Predictions of a model fitted to DFT for possibly hypothetical materials.

## monoclinic Ge2SiS4 (space group P21/c, No. 14)
ML-r2SCAN meta-GGA results
r2SCAN gap without the coupling: 2.5 eV